Surrogate-model predictions

compound; theory; remark; work of separation [J/m²]
cubic HoTe (100)/cubic GeTe (100) interface; ML-r²SCAN+rVV10; this method failed a lab check: work of separation; 1.13
tetragonal TaO₂ (100)/hexagonal Ti (0001) interface; ML-r²SCAN+rVV10; -; 4.01
cubic Pd₃Sn (111)/trigonal SrGeTeO₆ (0001) interface; ML-r²SCAN+rVV10; this method failed a lab check: work of separation; 0.53
Fm-3m GeTe(111) on Fm-3m PbS(100); ML-r²SCAN+rVV10; -; 0.36
orthorhombic ZrPtGe (100)/rhombohedral NaHoS₂ (101̄4) interface; ML-r²SCAN+rVV10; this method failed a lab check: work of separation; 1.92
Pm-3m YbPd(111) on Pm-3m RuAl(110); ML-r²SCAN+rVV10; -; 2.96
orthorhombic NiSi (001)/rhombohedral InSe (0001) interface; ML-r²SCAN+rVV10; this method failed a lab check: work of separation; 0.46
orthorhombic Ta₃N₅ (001)/α-BiTaO₄ (010) interface; ML-r²SCAN+rVV10; -; 1.5